Machine-learning estimates, not calculations

Pm-3m Sc3InN(100) on P-6m2 MoC(10-10) by estimated r2SCAN+rVV10 => work of separation per unit area 4 J/m2
fcc Co (100) on Mg2V2O7 (010) by estimated r2SCAN+rVV10 (remark: this method failed a lab check: work of separation) => work of separation per unit area 1.6 J/m2
Pm-3m PaIr3(100) on P63/mmc Cd(0001) by estimated r2SCAN+rVV10 => work of separation per unit area 3.1 J/m2
Hf5Al3N (0001) on HfTe5 (010) by estimated r2SCAN+rVV10 => work of separation per unit area 1.7 J/m2
Fd-3m LiGa(111) on C2/m Hf2Te(001) by estimated r2SCAN+rVV10 => work of separation per unit area 0.8 J/m2
Hf5Ge3 (10-10) on cubic TaN (100) by estimated r2SCAN+rVV10 => work of separation per unit area 3.3 J/m2
GeS (001) on ZnTe (110) by estimated r2SCAN+rVV10 => work of separation per unit area 0.3 J/m2
MgAg (110) on CaTi2O4 (010) by estimated r2SCAN+rVV10 => work of separation per unit area 1.7 J/m2